Learned estimates of DFT results for known or invented materials:

ML-r2SCAN+rVV10 with HSE06 band edges run on trigonal HfTe₂(0001) contact to monoclinic MgV₂O₆(001) (remark: this method failed a lab check) finished: electron Schottky barrier = 1.14 eV
ML-r2SCAN+rVV10 with HSE06 band edges run on hexagonal Ti(101̄0) contact to tetragonal SnO(001) (remark: this method failed a lab check) finished: electron Schottky barrier = -0.02 eV
ML-r2SCAN+rVV10 with HSE06 band edges run on P63/mmc Mg(0001) on Pnma YCuS2(001) (remark: this method failed a lab check) finished: electron Schottky barrier = 0.49 eV
ML-r2SCAN+rVV10 with HSE06 band edges run on body-centered cubic W(110) contact to tetragonal SrMoO₄(001) (remark: this method failed a lab check) finished: electron Schottky barrier = 0.75 eV
ML-r2SCAN+rVV10 with HSE06 band edges run on tetragonal ZrH₂(112) contact to Ge₂CN₄(100) [Aea2] (remark: this method failed a lab check) finished: electron Schottky barrier = 1.93 eV
ML-r2SCAN+rVV10 with HSE06 band edges run on P63/mmc TaS2(0001) on Fd-3m ZnAl2O4(110), fit 2 (remark: this method failed a lab check) finished: electron Schottky barrier = 3.75 eV
ML-r2SCAN+rVV10 with HSE06 band edges run on α-Ti₃SiC₂(0001) contact to tetragonal SnF₄(001) (remark: this method failed a lab check) finished: electron Schottky barrier = 0.01 eV
ML-r2SCAN+rVV10 with HSE06 band edges run on cubic RuAl(110) contact to orthorhombic SrHfO₃(010), lattice match 3 (remark: this method failed a lab check) finished: electron Schottky barrier = 2.53 eV